ML-r²SCAN predicts that the (010) Al2 Au1 Zr1 surface in Cmcm has a workfunction of 4.45 eV.

ML-r²SCAN on a learned potential's paths predicts that vanadium vacancy migration in Pd5 V6 in P6_3/mmc (path: the easiest) has a diffusion energy barrier of 1.00 eV.

ML-r²SCAN+rVV10 predicts that a-Zr0.36Si0.32B0.32O1.84 (remark: a learned potential made the glass) has a tensile modulus of 72 GPa.

ML-r²SCAN gives the neutral As vacancy in As1 Cu3 S3 Se1 in Cm (As-rich growth conditions) a formation energy of 1.83 eV.

ML-HSE predicts that Al4 Cl8 F2 S8 Te4 W1 in Cm has a predicted E_g of 1.63 eV.

ML-r²SCAN+rVV10 with HSE06 band edges predicts that the single-layer MoTe2/Zn(0001) interface (remark: this method failed a lab check) has a barrier height Φ_Bn of 0.49 eV.

ML-r²SCAN gives C7H5NO3S in P21/c a low-frequency dielectric constant of 4.26.

ML-r²SCAN+rVV10 gives La(111) on LiGaO2(100) (β-NaFeO2 structure) (remark: this method failed a lab check) an interfacial work of separation of 2.70 J/m².